scandium oxyorthosilicate in C2/c, No. 15 by ML-r2SCAN shifted to the HSE06 gap -> efficiency of an ideal solar cell 0.5 μm thick by direct absorption 0.0 %
PtZn₄Ga₄ intermetallic in I4/mmm, No. 139 by ML-r²SCAN -> elastic constant (C66) 14.7 GPa
CsCaSb (cesium calcium antimonide) in P6₃/mmc, No. 194 by ML-r2SCAN+rVV10 -> net magnetic moment 0.000 μB per atom
BaMg5Si3 in Cmcm by ML-r²SCAN -> universal anisotropy index 0.227